Values estimated by a neural network for real and hypothetical materials (not first-principles results):

ML-HSE06 with spin–orbit coupling run on Si0.5625Ge0.4375/Si0.3125Ge0.6875 on Ge(110) (remark: this method failed a lab check) finished: hole barrier from the first layer into the second = -0.1 eV
ML-HSE06 with spin–orbit coupling run on CdS0.8125Se0.1875/Al0.8125Ga0.1875As0.375Sb0.625 interface (substrate: InP(001)) (remark: this method failed a lab check) finished: hole barrier from the first layer into the second = -1.5 eV
ML-HSE06 with spin–orbit coupling run on GaAs0.3125Sb0.6875/AlAs0.9375P0.0625 interface (substrate: GaAs(001)) (remark: this method failed a lab check) finished: hole barrier from the first layer into the second = 1.5 eV
ML-HSE06 with spin–orbit coupling run on In0.75Ga0.25As0.4375P0.5625/InP interface (substrate: InP(110)) (remark: this method failed a lab check) finished: hole barrier from the first layer into the second = 0.2 eV
ML-HSE06 with spin–orbit coupling run on GaAs0.0625Sb0.9375/AlP interface (substrate: AlAs(110)) (remark: this method failed a lab check) finished: hole barrier from the first layer into the second = 2.0 eV
ML-HSE06 with spin–orbit coupling run on In0.25Al0.125Ga0.625As0.8125P0.1875/MgS interface (substrate: GaAs(001)) (remark: this method failed a lab check) finished: hole barrier from the first layer into the second = 2.5 eV
ML-HSE06 with spin–orbit coupling run on Zn0.3125Cd0.6875Te/Hg0.0625Cd0.4375Mg0.5Te on CdTe(110) (remark: this method failed a lab check) finished: hole barrier from the first layer into the second = 0.3 eV
ML-HSE06 with spin–orbit coupling run on In0.625Ga0.375As0.5625P0.4375/GaP0.5Sb0.5 on In0.535Al0.465As(001) (remark: this method failed a lab check) finished: hole barrier from the first layer into the second = -0.4 eV
ML-HSE06 with spin–orbit coupling run on In0.75Al0.25As/AlAs0.25Sb0.75 interface (substrate: AlSb(001)) (remark: this method failed a lab check) finished: hole barrier from the first layer into the second = -0.1 eV
ML-HSE06 with spin–orbit coupling run on Al0.25Ga0.75As0.875Sb0.125/In0.3125Al0.6875As interface (substrate: AlSb(001)) (remark: this method failed a lab check) finished: hole barrier from the first layer into the second = 0.4 eV
ML-HSE06 with spin–orbit coupling run on In0.375Al0.625As0.5625P0.4375/Al0.125Ga0.875As0.0625Sb0.9375 interface (substrate: In0.5Ga0.5As(001)) (remark: this method failed a lab check) finished: hole barrier from the first layer into the second = -1.2 eV
ML-HSE06 with spin–orbit coupling run on In0.4375Al0.5Ga0.0625P/GaAs interface (substrate: GaAs(001)) (remark: this method failed a lab check) finished: hole barrier from the first layer into the second = -0.8 eV